# ML estimates (not calculations)

Within ML-r2SCAN, melt-quenched amorphous Hf0.4La0.29Sr0.2Ba0.11O1.545 (remark: a learned potential made the glass) is found to have a static dielectric constant of 18.6.
Within ML-HSE06 + SOC, In0.1875Ga0.8125Sb/In0.125Al0.75Ga0.125Sb on GaSb(001) (remark: this method failed a lab check) is found to have an electron barrier from the first layer into the second of 0.54 eV.
Hf2IrPt3Sn4 in P4/mbm was studied in ML-r2SCAN, where its plasma frequency equals 3.15 eV.
Within ML-r2SCAN, germanium in cobalt at 450 K is found to have a free energy of segregation to grain boundaries of -0.33 eV.
CrPdS in Pnma was studied in ML-r2SCAN, where its plasma frequency equals 1.78 eV.
Within ML-r2SCAN+rVV10, a dilute solid solution of tin in Sb in R-3m is found to have a heat of solution from its element of 0.05 eV.
The point defect Te_Se in MgAl2Te3Se in P1 (in the growth that favours it most) was studied in ML-r2SCAN+rVV10 with HSE06 band edges (remark: further charges may be stable), where its formation energy with Fermi level in mid gap equals -0.08 eV.
Within ML-r2SCAN, a-SiO2/(Ac,P)Ox/a-HfO2 (Ac:P = 75:25 in the interlayer) (remark: a learned potential made the glass; this method failed a lab check; the HfO2 is largely crystalline) is found to have a threshold shift of -0.564 V.
Within an ML model of the study of a defect (r2SCAN, against HSE06's band edges, with one trapped carrier's self-interaction removed), the point defect Na_Zn in MgZn7O8 in P3m1 (remark: further charges may be stable) is found to have a defect's formation energy in mid-gap, under the growth that favours it of 1.01 eV.
The point defect Va_O in Gd2O3 in Pccn (in the growth that favours it most) was studied in ML-r2SCAN with HSE06 band edges (remark: further charges may be stable), where its formation energy with Fermi level in mid gap equals -1.81 eV.
Within ML-r2SCAN, Y18Mg2ZnIn15 in P-3 is found to have a plasma frequency of 1.96 eV.
Within ML-r2SCAN, a (11-3)-oriented Sr3Rh2Sn4 surface in C2/m is found to have a surface energy of 0.72 J/m².